Learned estimates of DFT results for possibly hypothetical materials:

Calculations on the (10-11) surface plane of Ni17La2 (R-3m, No. 166) with ML-r2SCAN yield a vacuum work function of 3.62 eV.
With ML-r2SCAN, we obtain for a dilute Se impurity in bcc tungsten an E_sol relative to the pure solute element of 3.00 eV.
With ML-r2SCAN+rVV10, we obtain for Ca2SrSe3 (Pbam, No. 55) an effective mass of holes of 0.81 mₑ.
Calculations on Zr on Sm's site in KSmSiSe4 (P212121) (in the growth that favours it most) with ML-r2SCAN+rVV10 with HSE06 band edges (remark: further charges may be stable) yield a formation energy with the Fermi level at midgap of 0.71 eV.
With an ML model of the study of a defect (r2SCAN+rVV10, against HSE06's band edges), we obtain for vanadium replacing Sn in tin diselenide (SnSe2) (Ibam, No. 72) (remark: further charges may be stable) a ΔE_f of the defect at midgap under optimal growth conditions for its formation of 0.84 eV.
With ML-PBEsol, we obtain for BiPbTl2 (P4mm, No. 99) an elastic shear modulus of 10.4 GPa.
Calculations on the LaFeO3(100)/CsAu(110) interface with ML-r2SCAN+rVV10 with HSE06 band edges yield a VBM of LaFeO3 relative to CsAu of -1.71 eV.
Calculations on P4/nmm InBi(001) on Fm-3m CeO2(110) with ML-r2SCAN+rVV10 with HSE06 band edges (remark: this method failed a lab check) yield a Schottky barrier height for electrons of 1.20 eV.